compound & space group & system & functional & remark & result \\
\hline
glassy P0.91B0.09O2.41 & - & - & ML-r²SCAN+rVV10 & a learned potential made the glass & Young modulus 54 GPa \\
BaIr3Sn6 & Cmcm & (010) facet & an ML model of the study of adsorption in HSE06 (starting from r²SCAN's structures) & - & OH adsorption energy (HSE06) -0.73 eV \\